(115̄) Rh₆LaK₂ surface (space group P2/m) by ML-r2SCAN meta-GGA → E_vac − EF 2.7 eV